Estimates, from a fitted model

For each compound: ML-estimated Debye temperature [K]; ML-estimated thermal conductivity [W/(m K)]; ML-estimated formation enthalpy [eV/atom]
Ag0.3P0.5Sn0.5S2, 210 0.88 -0.38
Hf5Sn4O2, 246 8.3 -1.25
ordered ErP0.5Sb0.5, 272 8.5 -1.43
Ta4Te16Rh3 (C2/m), 166 6.1 -0.39
Lu0.18Sc0.82MnGe, 379 2.91 -0.66
Bi2NiCu, 188 28.1 -0.04
Al6B5O15I3, 405 4.80 -2.77
NiLu, 231 36.0 -0.44
Na1.28Al0.98Si0.72Ga0.014, 347 2.08 -0.14
TiB1.576O0.394, 977 44.1 -1.46
Ti1.2Cr1.8, 469 33.5 -0.02
Au0.1Pd0.9Te2, 207 15.4 -0.29
TiTaRuNbGd, 260 13.6 -0.26
Cr0.5Fe1.5As (P-62m), 340 3.24 -0.20
Zr2Ni0.07Fe0.93, 256 9.7 -0.20
Os4SrSi12, 485 8.8 -0.36
SmH6Ta2Se2NO8, 279 0.97 -1.78
Be3PtNb2, 460 24.7 -0.49
Ba0.92Ni4Sb10.07Si1.93, 267 11.2 -0.32
CuIn, 253 78 -0.07
HfN0.05Nb4.95C6, 732 32.4 -0.78
ReW4Ge3, 324 8.4 -0.01
SnPd6Y12, 212 1.63 -0.77
GdNi4.12B0.88, 386 24.9 -0.42
GeBr3, 113 1.07 -0.72
Sb2S5 (antimony pentasulfide), 207 1.70 -0.21
Ir3DyP2, 300 11.7 -0.90
RhHfSb, 297 9.6 -1.03
EuSi4P12, 390 3.56 -0.40
Pt3Al2Si6O18, 482 5.4 -2.59
Zr2AlRu3, 349 15.1 -0.68
As4Ni3Te3, 264 16.7 -0.28